Surrogate-model predictions

| Compound | Symmetry | Case | Method | Remark | Ε(+2/+1) above the valence band maximum [eV] |
|---|---|---|---|---|---|
| α-Al2O3 | R-3c | one K atom in an interstitial position in the first coordination shell of one Hf atom in place of a host Al atom | ML-estimated HSE06 | shallow levels aren't counted | 6.15 |